# Predictions of a model fitted to DFT for known or invented materials (not simulated directly)

Q: What does ML-r2SCAN give for orthorhombic Sn$_2$Co$_3$CuS$_8$ (Imm2)?
A: The cohesive energy is 3.91 eV/atom.

Q: What does ML-r2SCAN+rVV10 give for monoclinic PaMnBi$_{21}$Pb$_5$Te$_{20}$Se$_4$O$_4$ (Cm)?
A: The cohesive energy is 3.17 eV/atom.